Within ML-r²SCAN+U, Ra2Fe2O5 (No. 123) is found to have a modulus of rigidity of 57 GPa.

Within ML-r2SCAN, Ba3Sr3Au4 (No. 38) is found to have a modulus of rigidity of 11 GPa.